# A fitted model's guesses for possibly hypothetical materials (not simulated directly)

AgRuSbO$_{6}$ [C2/c], at 300 K; ML-r²SCAN; isotopically pure lattice thermal conductivity 6.4 W/(m K)
KBaTaUO7 [Imma], temperature: 300; ML-r²SCAN; average LTC at 300 K excluding isotope scattering, from r2SCAN Boltzmann transport calculations 1.89 W/(m K)
CsRbCa$_{2}$Al$_{2}$F$_{12}$ [R3m], temperature: 300; ML-r²SCAN; average LTC at 300 K excluding isotope scattering, from r2SCAN Boltzmann transport calculations 1.27 W/(m K)
CuAl$_{4}$O$_{7}$ [Cmcm], at 300 K; ML-r²SCAN; isotopically pure lattice thermal conductivity 12.3 W/(m K)
LaAsO$_{4}$ [P2$_{1}$/c], at 300 K; ML-r²SCAN; isotopically pure lattice thermal conductivity 2.76 W/(m K)
Sr2AmO4 [Pbam], at 300 K; ML-r²SCAN; isotopically pure lattice thermal conductivity 6.3 W/(m K)
In$_{4}$Ga$_{9}$Fe$_{3}$As$_{16}$ [C2], temperature: 300; ML-r2SCAN+rVV10; average LTC at 300 K excluding isotope scattering, from r2SCAN Boltzmann transport calculations 14.0 W/(m K)
GaSbSe [Pnma], temperature: 300; ML-r²SCAN; average LTC at 300 K excluding isotope scattering, from r2SCAN Boltzmann transport calculations 5.7 W/(m K)
SrTh$_{3}$Sc$_{8}$Se$_{4}$S$_{15}$ [P$\bar{1}$], temperature: 300; ML-r2SCAN+rVV10; average LTC at 300 K excluding isotope scattering, from r2SCAN Boltzmann transport calculations 2.01 W/(m K)
Rb$_{10}$Mg$_{4}$Hg$_{6}$Te$_{15}$ [Pnma], temperature: 300; ML-r2SCAN+rVV10; average LTC at 300 K excluding isotope scattering, from r2SCAN Boltzmann transport calculations 0.245 W/(m K)
Ca$_{10}$CeUAs$_{6}$S$_{6}$ [P$\bar{1}$], at 300 K; ML-r2SCAN+U; isotopically pure lattice thermal conductivity 4.2 W/(m K)
Th$_{7}$Tl$_{14}$Ag$_{2}$Te$_{21}$S [P$\bar{1}$]; ML-r²SCAN; average LTC at 300 K excluding isotope scattering, from r2SCAN Boltzmann transport calculations 0.314 W/(m K)
Cs$_{2}$PtF$_{6}$ [Cmmm]; ML-r2SCAN+rVV10; average LTC at 300 K excluding isotope scattering, from r2SCAN Boltzmann transport calculations 0.80 W/(m K)
SiGe$_{2}$Te$_{3}$S$_{3}$ [C2/c], temperature: 300; ML-r2SCAN+rVV10; average LTC at 300 K excluding isotope scattering, from r2SCAN Boltzmann transport calculations 0.99 W/(m K)
PrMnO$_{4}$ [Pc], at 300 K; ML-r²SCAN; isotopically pure lattice thermal conductivity 2.69 W/(m K)
K$_{3}$Ho$_{2}$Br$_{9}$ [R$\bar{3}$c], at 300 K; ML-r2SCAN+rVV10; isotopically pure lattice thermal conductivity 0.315 W/(m K)
MgZn3O4 [Pmn21], at 300 K; ML-r²SCAN; isotopically pure lattice thermal conductivity 28.9 W/(m K)
LiMnFe2Ge2O8 [Cm], at 300 K; ML-r2SCAN+U; isotopically pure lattice thermal conductivity 9.4 W/(m K)
Ca$_{4}$La$_{2}$H$_{6}$I$_{3}$Br$_{4}$ [P1]; ML-r2SCAN+rVV10; average LTC at 300 K excluding isotope scattering, from r2SCAN Boltzmann transport calculations 1.81 W/(m K)
Be$_{2}$SnGeP$_{4}$ [I$\bar{4}$], temperature: 300; ML-r2SCAN+rVV10; average LTC at 300 K excluding isotope scattering, from r2SCAN Boltzmann transport calculations 47 W/(m K)
Ag2AuTaS4 [Cc], at 300 K; ML-r²SCAN; isotopically pure lattice thermal conductivity 0.54 W/(m K)
MgHgSSe [R3m]; ML-r2SCAN+rVV10; average LTC at 300 K excluding isotope scattering, from r2SCAN Boltzmann transport calculations 2.02 W/(m K)
KRuO$_{2}$(AsO$_{4}$)·H$_{2}$O [P2$_{1}$/c]; ML-r²SCAN; average LTC at 300 K excluding isotope scattering, from r2SCAN Boltzmann transport calculations 1.64 W/(m K)
Ba$_{2}$Mg$_{3}$I$_{4}$Cl$_{18}$ [Pnma]; ML-r²SCAN; average LTC at 300 K excluding isotope scattering, from r2SCAN Boltzmann transport calculations 0.44 W/(m K)
CaCoAl4O8 [F-43m], at 300 K; ML-r2SCAN+U; isotopically pure lattice thermal conductivity 11.0 W/(m K)
Be$_{3}$CoB$_{4}$NO$_{9}$ [P4/nmm], at 300 K; ML-r²SCAN; isotopically pure lattice thermal conductivity 58 W/(m K)
Rb$_{3}$LuSi$_{2}$O$_{7}$ [P6$_{3}$/mmc], at 300 K; ML-r²SCAN; isotopically pure lattice thermal conductivity 1.99 W/(m K)
MgCd3O4 [P-43m]; ML-r²SCAN; average LTC at 300 K excluding isotope scattering, from r2SCAN Boltzmann transport calculations 11.6 W/(m K)
Ba$_{2}$Y$_{2}$S$_{5}$ [Pnma]; ML-r2SCAN+rVV10; average LTC at 300 K excluding isotope scattering, from r2SCAN Boltzmann transport calculations 2.03 W/(m K)
Sr2MgWO6 [C2/c], at 300 K; ML-r²SCAN; isotopically pure lattice thermal conductivity 2.65 W/(m K)
CsLuP$_{2}$Se$_{7}$ [C2], at 300 K; ML-r2SCAN+rVV10; isotopically pure lattice thermal conductivity 0.42 W/(m K)
Ni2PdF6 [P-31m], at 300 K; ML-r2SCAN+U; isotopically pure lattice thermal conductivity 10.3 W/(m K)